Estimates for ideal, clean interfaces

{"formula": "NbPd3 (112)/RbNdS2 (10-14) junction", "xc": "ML-estimated r2SCAN+rVV10", "remark": "this method failed a lab check: work of separation", "work of separation (WoS) [J/m2]": 1.2}
{"formula": "Sr(111) on Nb2C(0001) (anti-CdI2 structure)", "xc": "ML-estimated r2SCAN+rVV10", "remark": "this method has passed no lab check, and failed one on pairs that react", "interfacial cleavage energy [J/m2]": 2}
{"formula": "AlTaO4 (010)/Ca2Ge (001) junction", "xc": "ML-estimated r2SCAN+rVV10", "work of separation (WoS) [J/m2]": 1.3}
{"formula": "Ac (111)/CrGeTe3 (0001) junction", "xc": "ML-estimated r2SCAN+rVV10", "remark": "this method failed a lab check: work of separation", "work of separation (WoS) [J/m2]": 1.5}
{"formula": "Ta5B6 (010)/V3Si (110) junction", "xc": "ML-estimated r2SCAN+rVV10", "work of separation (WoS) [J/m2]": 5.6}
{"formula": "Mo3Ga (110)/Rb2Te (110) junction", "xc": "ML-estimated r2SCAN+rVV10", "remark": "this method failed a lab check: work of separation", "work of separation (WoS) [J/m2]": 1}
{"formula": "ZnAl2O4 (110)/YScO3 (100) junction", "xc": "ML-estimated r2SCAN+rVV10", "work of separation (WoS) [J/m2]": 3}
{"formula": "WSi2 (110)/LaPd3 (111) junction", "xc": "ML-estimated r2SCAN+rVV10", "work of separation (WoS) [J/m2]": 2.8}
{"formula": "P4/mbm Nb3Si2(111) on Fm-3m ThN(100)", "xc": "ML-estimated r2SCAN+rVV10", "work of separation (WoS) [J/m2]": 2.2}
{"formula": "NbPd3 (101)/BiCuS2 (001) junction", "xc": "ML-estimated r2SCAN+rVV10", "remark": "this method failed a lab check: work of separation", "work of separation (WoS) [J/m2]": 3.1}
{"formula": "AlNbO4 (001)/V2MoO8 (010) junction", "xc": "ML-estimated r2SCAN+rVV10", "work of separation (WoS) [J/m2]": 1.4}
{"formula": "I-42d SiO2(110) on R3m Sb2TeSe2(0001)", "xc": "ML-estimated r2SCAN+rVV10", "work of separation (WoS) [J/m2]": 0.5}
{"formula": "BaZnF4 (010)/SrCuAs (10-10) junction", "xc": "ML-estimated r2SCAN+rVV10", "work of separation (WoS) [J/m2]": 0.4}
{"formula": "TiGe2 (010)/MgBr2 (0001) junction", "xc": "ML-estimated r2SCAN+rVV10", "remark": "this method failed a lab check: work of separation", "work of separation (WoS) [J/m2]": 0.2}
{"formula": "Amm2 BaTiO3(100) on P42/mnm MgSb2O6(100)", "xc": "ML-estimated r2SCAN+rVV10", "work of separation (WoS) [J/m2]": 0.8}
{"formula": "Ta (110)/ZrB12 (110) junction", "xc": "ML-estimated r2SCAN+rVV10", "work of separation (WoS) [J/m2]": 5.5}